Estimated by a model fitted to DFT

ML-r2SCAN+rVV10 gives the Bi2O3(010)/BaWO4(101) interface an ideal work of separation (W_sep) of 0.8 J/m^2. ML-r2SCAN+rVV10 predicts that Pn-3m SiC2N4(100) on Pm-3m CsHgF3(100) has an ideal work of separation (W_sep) of 0.6 J/m^2. ML-r2SCAN+rVV10 predicts that Pnma SrCaGe(100) on I4/mmm Ca4Sb2O(001) has an ideal work of separation (W_sep) of 0.8 J/m^2. ML-r2SCAN+rVV10 gives Pnma HfSi(210) on I4/mcm Nb5Si3(100) an ideal work of separation (W_sep) of 3.7 J/m^2. ML-r2SCAN+rVV10 predicts that the LaPd3(110)/Ti8C5(01-15) interface has an ideal work of separation (W_sep) of 3.5 J/m^2. ML-r2SCAN+rVV10 predicts that the LiGa(100)/TiSe2(0001) interface has an ideal work of separation (W_sep) of 0.8 J/m^2. ML-r2SCAN+rVV10 gives I4/mmm TaNi2(112) on Fd-3m YRh2(110) an ideal work of separation (W_sep) of 4.4 J/m^2. ML-r2SCAN+rVV10 predicts that the CaAgP(0001)/MgAl2Se4(0001) interface has an ideal work of separation (W_sep) of 0.4 J/m^2. ML-r2SCAN+rVV10 predicts that I41md NbP(103) on Immm RbO(011) (remark: this method failed a lab check: work of separation) has an ideal work of separation (W_sep) of 0.5 J/m^2. ML-r2SCAN+rVV10 gives the BaSnO3(110)/B6P(10-11) interface an ideal work of separation (W_sep) of 3.3 J/m^2. ML-r2SCAN+rVV10 gives the NbIr3(110)/Nb2O5(100) interface (remark: this method failed a lab check: work of separation) an ideal work of separation (W_sep) of 2.3 J/m^2. ML-r2SCAN+rVV10 gives Fm-3m Pd(100) on I-42d CuAlTe2(001) (remark: this method failed a lab check: work of separation) an ideal work of separation (W_sep) of 2.6 J/m^2.